Estimated by a model fitted to DFT

Formula, Theory, Remark, Interface separation energy [J m⁻²]
Pm-3m SrHg(110) on I41/amd Mo2N(100), estimated r2SCAN+rVV10, -, 1.9
I4/mcm Zr2Si(101) on I41/amd TiO2(112), estimated r2SCAN+rVV10, this method failed a lab check: work of separation, 2.2
monoclinic Pd7Se2(001) on top of C49 hafnium digermanide (010), estimated r2SCAN+rVV10, -, 3.1
P63/mmc PtSn(10-10) on P63/mmc Zr(10-11), estimated r2SCAN+rVV10, -, 3.3
GdFeO3-type SRO(010) on top of MgCu2-type YPt2(100), estimated r2SCAN+rVV10, -, 4.7
hexagonal PtSb(10-10) on top of hexagonal niobium nitride (10-11), estimated r2SCAN+rVV10, -, 2.3
Fm-3m KH(110) on P4/nmm LaSF(001), estimated r2SCAN+rVV10, -, 0.5
Pm-3m Ti3AlN(100) on Pnma Ir2Si(001), estimated r2SCAN+rVV10, -, 4.3